Estimates for ideal, clean interfaces

ML-estimated r2SCAN+rVV10 gives Pnma BaH2(001) on C2/c Y2SiO5(10-1) an ideal work of separation of 1.01 J m⁻².
ML-estimated r2SCAN+rVV10 gives Ni3C (01-12)/cubic C (111) (remark: this method failed a lab check: work of separation) an ideal work of separation of 4.98 J m⁻².
ML-estimated r2SCAN+rVV10 gives BeSe (100)/SrMg2As2 (0001) an ideal work of separation of 1.08 J m⁻².
ML-estimated r2SCAN+rVV10 gives body-centered cubic W (100)/Pd (100) an ideal work of separation of 5.36 J m⁻².
ML-estimated r2SCAN+rVV10 gives ZrSi (010)/LaGa2 (0001) an ideal work of separation of 2.31 J m⁻².
ML-estimated r2SCAN+rVV10 predicts that Sn(100) on ZrSi(111) (FeB structure) (remark: this method has passed no lab check, and failed one on pairs that react) has an ideal work of separation of 1.64 J m⁻².
ML-estimated r2SCAN+rVV10 gives TaGe2 (10-10)/rhombohedral GeTe (11-20) (remark: this method failed a lab check: work of separation) an ideal work of separation of 1.66 J m⁻².
ML-estimated r2SCAN+rVV10 gives HfMo2 (110)/Na (110) an ideal work of separation of 1.41 J m⁻².
ML-estimated r2SCAN+rVV10 predicts that SrP (10-10)/LaSF (101) has an ideal work of separation of 1.39 J m⁻².
ML-estimated r2SCAN+rVV10 predicts that Mo (111)/Cr2O3 (0001) (remark: this method failed a lab check: work of separation) has an ideal work of separation of 2.97 J m⁻².
ML-estimated r2SCAN+rVV10 predicts that P42/nmc Nb4O5(201) on F-43m BeS(111)B (remark: this method failed a lab check: work of separation) has an ideal work of separation of 1.84 J m⁻².
ML-estimated r2SCAN+rVV10 predicts that HoMg (100)/NdOBr (001) (remark: this method failed a lab check: work of separation) has an ideal work of separation of 0.63 J m⁻².
ML-estimated r2SCAN+rVV10 predicts that La2BiO2 (103)/Ru (10-10) has an ideal work of separation of 2.18 J m⁻².
ML-estimated r2SCAN+rVV10 gives Ni3Ge (100)/Cr2AlC (0001) an ideal work of separation of 5.81 J m⁻².
ML-estimated r2SCAN+rVV10 gives KCuO2 (110)/YCuO2 (11-20) an ideal work of separation of 1.13 J m⁻².
ML-estimated r2SCAN+rVV10 predicts that TiGe2 (111)/RbAlF4 (100) (remark: this method failed a lab check: work of separation) has an ideal work of separation of 0.29 J m⁻².
ML-estimated r2SCAN+rVV10 predicts that Mo3Si (100)/HoTe (100) has an ideal work of separation of 2.07 J m⁻².
ML-estimated r2SCAN+rVV10 predicts that Rh2P (111)/Co2B (101) has an ideal work of separation of 3.21 J m⁻².
ML-estimated r2SCAN+rVV10 predicts that Ag (100)/Hf3AlN (021) has an ideal work of separation of 2.96 J m⁻².
ML-estimated r2SCAN+rVV10 predicts that P-3m1 Rb2PtC2(10-10) on F-43m BeSe(100) has an ideal work of separation of 0.77 J m⁻².
ML-estimated r2SCAN+rVV10 predicts that PbS (100)/NiO (100) has an ideal work of separation of 0.78 J m⁻².
ML-estimated r2SCAN+rVV10 predicts that I4/mcm Zr2Ni(110) on P63/mmc Sm(0001) has an ideal work of separation of 2.84 J m⁻².
ML-estimated r2SCAN+rVV10 predicts that I-42d MgGeP2(100) on Pna21 CdP2(110) has an ideal work of separation of 0.8 J m⁻².
ML-estimated r2SCAN+rVV10 gives Ta (110)/ScB2 (0001) an ideal work of separation of 7.8 J m⁻².
ML-estimated r2SCAN+rVV10 gives CoAl (110)/AlAsO4 (10-12) (remark: this method failed a lab check: work of separation) an ideal work of separation of 2.27 J m⁻².